This document contains no calculations or measurements, only machine-learned estimates of what each named method would give. Some random noise has been added.

For the pair dissociation energy (energy needed to split the neutral pair into isolated neutral defects) for the 1NN complex of a single Pt atom replacing Zr with Ti at an interstitial site in HfZrO4, the ML-HSE06 value is 7.02 eV.
Using ML-HSE06, we find that the defect-pair binding energy for one Pd atom in an interstitial position adjacent to Nb at a site normally held by La in hexagonal La2O3 (remark: all defects neutral) is about 1.28 eV.
At the ML-HSE06 level, the neutral-pair binding energy (positive when the pair is more stable than its separate neutral parts) for a single Bi atom replacing Zn and an interstitial Cu atom on neighbouring sites in ZnO (P63mc) is 0.6 eV.
Question: For the Cl_i defect directly beside a single Te atom replacing S in zinc-blende ZnS, what is the neutral-pair binding energy in ML-HSE06? Answer: 0.6 eV.
Using ML-HSE06, we find that the defect-defect binding energy for one Ta atom in an interstitial position and an interstitial Co atom in adjacent positions in the bulk hexagonal BN lattice (remark: all defects neutral) is 2.0 eV.
The pair stabilization energy (energy saved by combining two neutral defects into a neutral complex) for the first-neighbour pair formed by the Sc interstitial and a single Sc interstitial in rock-salt MgO, according to ML-HSE06, is 3.3 eV.
